Neither calculated nor measured, every value below is a machine-learned model's estimate of what the named method would find. Some random noise has been added.

Using estimated r2SCAN, we find that the dopant segregation energy (positive if the dopant prefers the semiconductor interior to every interface site) for Te on the Si sublattice placed at the amorphous Al2Ti2O7-on-Si(001) interface (remark: an idealized interface; a learned potential made the glass) is -0.6 eV.
Applied to Au at an interstitial site at an interface site in the amorphous HfO2/Ge(001) stack (remark: an idealized interface; a learned potential made the glass), estimated r2SCAN gives the segregation energy (best interface site versus semiconductor bulk, negative values favour pile-up) as -2.21 eV.
Question: For Te on the Si sublattice in the interfacial region of WNi4/Si(110) (remark: an idealized interface), what is the best-site segregation energy (interface minus semiconductor interior) in estimated r2SCAN? Answer: -1.82 eV.
The table lists the estimated r2SCAN dopant segregation energy (positive if the dopant prefers the semiconductor interior to every interface site) for an interstitial Cr atom at the Si(110) face beneath a layer of Mo3Si (A15) (remark: an idealized interface) as -2.60 eV.
Applied to substitutional As at the interface between CaGe and Si(110) (remark: an idealized interface), estimated r2SCAN gives the best-site segregation energy as -1.3 eV.
Going by estimated r2SCAN, the interfacial dopant segregation energy for an interface between amorphous TaYO4 and Si(001) containing one As atom in place of a host Si atom (remark: an idealized interface; a learned potential made the glass) should be -0.9 eV.
The estimated r2SCAN result for the segregation energy (negative when the best interface site is more stable than a site inside the semiconductor) of a single Zr interstitial at the buried interface of NbSi2-covered SiGe(001) (remark: an idealized interface) is about -2.7 eV.
At the estimated r2SCAN level, the dopant segregation energy for a single Bi atom replacing Si at the buried interface of YIn-covered Si(111) (remark: an idealized interface) is -1.5 eV.
